Neural-network predictions (not first-principles results):

With ML-r²SCAN+rVV10 with HSE06 band edges, we obtain for K at the Ba position (KBa) in ordered Ba3Sb0.5P1.5 [#58] (remark: further charges may be stable) a trap level E_t − E_v (0/-) of 0.20 eV. Calculations on Li at the Sr position (LiSr) in ordered Ba0.25Sr0.75F2 [#221] with ML-DD-RSH-CAM (remark: further charges may be stable) yield a trap level E_t − E_v (0/-) of 3.88 eV. Calculations on N at the O position (NO) in LiSrCuO2 [#139] with ML-DD-RSH-CAM (remark: further charges may be stable) yield a trap level E_t − E_v (0/-) of 2.62 eV. Calculations on an O vacancy (VO) in AgAlO2 [#122] with ML-hybrid DFT (HSE06) (remark: further charges may be stable) yield a trap level E_t − E_v (0/-) of 2.60 eV. Calculations on Al at the Sr position (AlSr) in Sr2ZnBiP [#11] with ML-r²SCAN+rVV10 with HSE06 band edges (remark: further charges may be stable) yield a trap level E_t − E_v (0/-) of 0.64 eV. Calculations on O on F's site in SrCuSF [P4/nmm] with ML-hybrid DFT (HSE06) (remark: further charges may be stable) yield a trap level E_t − E_v (0/-) of 0.08 eV. Calculations on Sn at the Zr position (SnZr) in ZrO2 [#14] with ML-PBE0 (remark: further charges may be stable) yield a trap level E_t − E_v (0/-) of 4.69 eV. With ML-r²SCAN with HSE06 band edges, we obtain for Na on Cs's site in Cs2ZrTi3O9 [P63/m] (remark: further charges may be stable) a trap level E_t − E_v (0/-) of 4.82 eV. With ML-r²SCAN with HSE06 band edges, we obtain for a native O interstitial (O_i) in SrGa2O4 [#14] (remark: further charges may be stable) a trap level E_t − E_v (0/-) of 2.70 eV. With ML-DD-RSH-CAM, we obtain for a F vacancy (VF) in ScRhF6 [#148] (remark: further charges may be stable) a trap level E_t − E_v (0/-) of 6.95 eV. With ML-r²SCAN+rVV10 with HSE06 band edges, we obtain for Y at the Th position (YTh) in ThCl4 [#141] (remark: further charges may be stable) a trap level E_t − E_v (0/-) of 1.20 eV. With ML-r²SCAN with HSE06 band edges, we obtain for Mg on Cu's site in RbCuThSe3 [Cmcm] (remark: further charges may be stable) a trap level E_t − E_v (0/-) of 2.48 eV.